Crystal; Space group; Functional; Bulk modulus [GPa]
Sn8IrRh5; I4mm; ML-r²SCAN; 130
As2Be8P2SeTe; #143; ML-r2SCAN+rVV10; 87